Surrogate-model predictions for materials that may not exist:

Sc6V2O [P21/c]; ML-r2SCAN meta-GGA; ΔH_f -0.63 eV/atom
BOF [Fddd]; ML-r2SCAN meta-GGA; conduction-band effective mass 0.68 m_e
(100) Ge1 O32 Pd23 Sr8 surface [#119]; ML-r2SCAN meta-GGA; WF 3.41 eV
(211) Al1 Ga1 Ta4 surface [#124]; ML-RPBE; RPBE-calculated adsorption energy E_ads for CO -2.35 eV
film of Pb3Ti on a-HfO2; ML-r2SCAN meta-GGA (remark: a learned potential made the glass); work of separation W_sep without relaxation 0.90 J m⁻²
C1 O11 Ra1 Si4 [#36], v_Ra migration, ion charge: 2, path: the easiest; ML-r2SCAN on a learned potential's paths; migration barrier 1.81 eV
BL Cd(OH)2; ML-r2SCAN+rVV10 (remark: this method failed a lab check); separation work 0.549 J m⁻²
Cs1 Cu3 K1 O4 [#216]; ML-r2SCAN+U; plasma energy ħω_p 1.27 eV
LiCaP3O9 [P-1], neutral O vacancy, O-rich; ML-r2SCAN meta-GGA; formation enthalpy 4.12 eV
ML GaSe supported on RhTe2; ML-r2SCAN+rVV10 with HSE06 band edges (remark: this method failed a lab check); E_c − E_F at the interface 1.46 eV
(01-12) Ca5 H2 O6 surface [#164], from the bulk band edges; ML-r2SCAN meta-GGA; valence band maximum below the vacuum level 4.43 eV
RbEuTeS3 [P21/c]; ML-r2SCAN+rVV10; predicted energy gap 0.00 eV
a-S20Si8Sn38Te34; ML-r2SCAN+rVV10 (remark: a learned potential made the glass); Young's modulus E 23.1 GPa
Pnma NiGe(001) on R-3m BaTiF6(01-12); ML-r2SCAN+rVV10 (remark: this method failed a lab check); interface separation energy 0.37 J m⁻²
ditantalum pentoxide [#15], Cl-on-O substitution; ML-r2SCAN with HSE06 band edges (remark: further charges may be stable); (+1/0) CTL above the VBM 4.30 eV
Ti3Sb on InAlAs2(001); ML-r2SCAN meta-GGA; interfacial energy -0.02 J m⁻²
Cu2 Ni2 Zn3 [#12]; ML-r2SCAN meta-GGA; predicted energy gap 0.00 eV
Ag2 As1 Se5 [#1]; ML-r2SCAN meta-GGA; plasma energy ħω_p (r2SCAN) 2.00 eV
As2 Mg1 [#98], Se-on-As substitution; ML-r2SCAN with HSE06 band edges (remark: further charges may be stable); acceptor ionization energy (0/-1) 1.41 eV
Al6 Cr3 O1 V2 [#12]; ML-r2SCAN meta-GGA; predicted energy gap 0.00 eV
N5 Pu1 Y4 [#139]; ML-r2SCAN meta-GGA; ΔH_f -1.87 eV/atom
Zn2RhF6 [P42/mnm], (110) surface; ML-r2SCAN+U; valence band maximum below the vacuum level 6.38 eV
(311) Ba2 Cu6 Li3 Na21 surface [#225]; ML-r2SCAN meta-GGA; WF 2.61 eV
K(110)/ruthenium diboride-type RuB2(110) stack; ML-r2SCAN+rVV10 (remark: this method failed a lab check); work of interfacial separation per unit area 1.47 J m⁻²
C6H4CsNO3 [P21/c]; ML-GW (G₀W₀@r2SCAN); predicted energy gap 5.01 eV
(010) O4 Sb1 Sc1 surface [#52]; ML-RPBE; RPBE-calculated adsorption energy E_ads for COOH 0.14 eV
As2 Ca3 Ga1 Na1 Te2 [#14], neutral Te vacancy defect, Te-rich limit; ML-r2SCAN+rVV10; formation enthalpy 4.40 eV
Mo4 N3 Si1 [#221]; ML-r2SCAN meta-GGA; direction-averaged coefficient of linear thermal expansion (CLTE) at 300 K 9.0 ppm/K
(100) Ga1 O3 Ra1 Sc1 Sn1 Sr1 surface [#129]; ML-GGA-PBEsol; WF 2.44 eV
Mn1 Rh3 V2 [#123]; ML-r2SCAN meta-GGA; plasma energy ħω_p 4.31 eV
Cu2 Mg4 Yb1 [#166]; ML-r2SCAN meta-GGA; plasma energy ħω_p 4.67 eV
c-BN(110) covered by TiIr; ML-r2SCAN with HSE06 band edges (remark: this method failed a lab check); E_c − E_F at the interface 3.21 eV